Properties predicted by machine learning for known or invented materials:

* WHgCu2O4 (P41212): ML-r²SCAN+U and HSE06 optical dielectric constant 5.93
* La7O5F11 (C2): ML-r²SCAN optical dielectric constant 3.15
* Mg8Cd2SnSe12 (C2): ML-HSE06 optical dielectric constant 4.90
* ScAs3O9 (Cc): ML-HSE06 optical dielectric constant 2.84
* Hf7Zn2O16 (R-3): ML-HSE06 optical dielectric constant 4.23
* Ag2ZnSiS4 (I-4): ML-r²SCAN optical dielectric constant 5.84
* GaTe (P63/mmc): ML-r²SCAN r2SCAN electronic dielectric constant 8.4
* SnGeTe2 (Cc): ML-HSE06 optical dielectric constant 28.1
* Ta2MgO6 (P-31m): ML-HSE06, on the structure from r²SCAN HSE06 electronic dielectric constant 4.05
* K6MgZnTeSe4 (I4/mmm): ML-r²SCAN r2SCAN electronic dielectric constant 3.72
* MnAc2BaTe5 (I4/mcm): ML-r²SCAN and PBEsol+U optical dielectric constant 9.2
* HgInGaTe4 (P212121): ML-r²SCAN and r²SCAN+rVV10 optical dielectric constant 10.1
* Cu3In3Mn9O25 (R3m): ML-HSE06 optical dielectric constant 6.18
* Al8In5Ga12Sb25 (C2/c): ML-r²SCAN r2SCAN electronic dielectric constant 14.0
* NaBa4BiO10La2 (I-42m): ML-r²SCAN optical dielectric constant 4.13
* DyIn3Ga2Sb2O14 (C2): ML-HSE06 optical dielectric constant 3.96
* SnAgCd2AsS6 (P1): ML-r²SCAN r2SCAN electronic dielectric constant 7.19
* CrRbO3I (P21/c): ML-HSE06 optical dielectric constant 2.91
* CrSrTeO6 (P-31c): ML-r²SCAN and HSE06 optical dielectric constant 3.65
* Ag3TaSe2S2 (P-43m): ML-r²SCAN optical dielectric constant 4.70
* Zn7Hg5S12 (C2): ML-r²SCAN r2SCAN electronic dielectric constant 6.70
* TmRbS2 (R-3m): ML-HSE06 optical dielectric constant 4.34
* Lu7Li4K3GeO16 (R3m): ML-HSE06 optical dielectric constant 3.15
* MgCuAgSiTe3Se (Pc): ML-r²SCAN r2SCAN electronic dielectric constant 8.01